Surrogate-model predictions

{"formula": "CaAg(010) on top of BaCu2Se2(001)", "xc": "ML-r²SCAN+rVV10", "remark": "this method failed a lab check: work of separation", "work of separation W_sep [J/m^2]": 1.87}
{"formula": "Pa(101) on top of B6O(10-11)", "xc": "ML-r²SCAN+rVV10", "remark": "this method failed a lab check: work of separation", "work of separation W_sep [J/m^2]": 4.37}
{"formula": "PtSe2(0001) on top of RbLaSe2(11-20)", "xc": "ML-r²SCAN+rVV10", "remark": "this method failed a lab check: work of separation", "work of separation W_sep [J/m^2]": 0.42}
{"formula": "Nb5Te4(110) on top of TmTl(100)", "xc": "ML-r²SCAN+rVV10", "work of separation W_sep [J/m^2]": 1.8}